formula	space group	case	method	remark	transition level above valence band (+1/0) [eV]
Ba$_{3}$CaSi$_{2}$ (barium calcium silicide)	Ibam, no. 72	substitutional La on the Ba site (La$_{\mathrm{Ba}}$)	ML-DD-RSH-CAM	further charges may be stable	0.3